Q: What does ML-DFT (r2SCAN) give for GaTaO2 (R-3m)?
A: The plasma frequency is 5.37 eV.

Task: estimate the ML-DFT (r2SCAN) result for Bi and O on each other's sites in Bi8O13 (P1) (charge: 0).
Answer: energy to exchange two nearby atoms 3.84 eV